ML estimates (not first-principles results)

We ran ML-r²SCAN with HSE06 band edges on the ZnO(10-10)/Al interface (remark: this method failed a lab check) and found that its n-SBH is -0.5 eV.
We ran an ML model of a learned potential on amorphous 77.4SiO2·19Y2O3·3.6MgO and found that its mass density is 3.2 g/cm³.
When the (0001) surface plane of Ga3AlO3 (P-3) is calculated with an ML model of the study of adsorption in HSE06+D4 (starting from r²SCAN+rVV10's structures), the CO adsorption energy (HSE06+D4) is -0.2 eV.
We ran ML-r²SCAN with HSE06 band edges on substitutional carbon on the antimony site in CaSb2O6 (calcium metaantimonate) (P-31m) (in the growth that favours it most) (remark: further charges may be stable) and found that its formation energy with the Fermi level at midgap is 3.5 eV.
We ran ML-HSE on CsGeO3 (Pnna) and found that its predicted band gap E_g is 4.8 eV.
We ran ML-r²SCAN on the (110) surface plane of BiRh2Te3 (Pc) and found that its surface energy is 0.6 J/m2.
We ran ML-r²SCAN+D4 on La3Cu12As2 (P2/m) and found that its bulk modulus B_0 is 102 GPa.
We ran ML-r²SCAN on the (110) surface plane of BaV2O6 (barium metavanadate) (Pmc21) and found that its ionization potential is 6.8 eV.
When the α-Ga2O3(0001)/ZrNi2Ga interface is calculated with ML-r²SCAN with HSE06 band edges (remark: this method failed a lab check), the n-SBH is 0.2 eV.
We ran ML-r²SCAN on Y4Cu3Mo6Rh11 (P2) and found that its bulk modulus B_0 is 192 GPa.
We ran ML-r²SCAN on the (100) surface plane of Y2CuS4 (P21/c) and found that its ionization potential is 5.6 eV.
When the (100) surface plane of AgInO(SeO4) (C2/c) (from the bulk band edges) is calculated with ML-r²SCAN, the ionization potential is 6.3 eV.
When Ni2PuGeO6 (P1) is calculated with ML-r²SCAN+U, the hole mass is 7 m₀.
When the (112) surface of La2Pt3AuGa4 (P-4m2) is calculated with ML-r²SCAN, the electron work function is 3.8 eV.
We ran ML-r²SCAN+rVV10 on a NaTl-type LiGa(100)/cubic LaPd3(111) stack (remark: this method failed a lab check) and found that its ideal work of separation (W_sep) is 2.2 J/m2.
When amorphous H31Hf14S34C21 at 1.943 g/cm³ is calculated with ML-r²SCAN+rVV10 (remark: a learned potential made the glass), the formation energy per atom (E_form) is -0.6 eV/atom.
We ran ML-HSE on Li16ZnTi5Nb2Ge8O39(O2) (P1) and found that its predicted band gap E_g is 4.0 eV.
We ran ML-GGA-PBEsol on SrMoN2 (P63/mmc) and found that its modulus of rigidity is 136 GPa.
When amorphous Ca78Mg18La4 is calculated with ML-r²SCAN (remark: a learned potential made the glass), the formation energy per atom (E_form) is 0.1 eV/atom.
When the CoTe bilayer is calculated with ML-r²SCAN+rVV10 (remark: this method failed a lab check), the work of adhesion (W_ad) is 0.37 J/m2.
When SrSO4 (strontium sulfate) (P6222) (at 300 K) is calculated with ML-r²SCAN, the lattice thermal conductivity κ_pure of isotopically pure material is 2.2 W m-1 K-1.
We ran ML-r²SCAN on Ca in the Mo matrix (T = 600 K) and found that its segregation free energy at grain boundaries (ΔF_seg) is -1.5 eV.
When Ca2PuZrCrSi2N8 (P-1) is calculated with ML-GW (G₀W₀@r²SCAN), the predicted band gap E_g is 1.0 eV.
We ran ML-r²SCAN+U on Cu2GeSiO6 (Pmma) and found that its conduction-band effective mass is 10 m₀.
When TaSr7Ni8As8 (Pnma) is calculated with ML-r²SCAN, the ΔE_f is -0.8 eV/atom.
We ran ML-PBE0 on SbB3O6 (C2) and found that its ε(0) is 9.
We ran ML-r²SCAN on amorphous SiO2/HfO2 with a mixed-oxide dipole layer (75% W, 25% Ti) (remark: a learned potential made the glass; this method failed a lab check; the HfO2 is largely crystalline) and found that its V_t shift is -0.19 V.
We ran ML-r²SCAN+rVV10 on GeS2 (germanium disulfide) (Pmc21) and found that its ΔE_f is -0.4 eV/atom.
We ran ML-r²SCAN+U on a learned potential's paths on vacancy-mediated manganese self-diffusion in Mn2P2O7 (manganese pyrophosphate) (C2/m) (ion charge: 2, path: the easiest) and found that its migration energy is 1.2 eV.
When Al and Ga on each other's sites in TaGa2Al (I4/mmm) (charge: 0) is calculated with ML-r²SCAN, the swap energy ΔE_swap for two nearby atoms is 0.4 eV.
We ran ML-r²SCAN, quasi-harmonic to first order on CaBiP4Pt3O (Pm) and found that its r²SCAN orientation-averaged coefficient of linear thermal expansion at 300 K is 8 10⁻⁶/K.
We ran ML-r²SCAN+rVV10 with HSE06 band edges on the orthorhombic AlO2H(100)/trigonal CaMg2As2(10-11) heterojunction and found that its valence-band offset (AlO2H minus CaMg2As2) is -4.6 eV.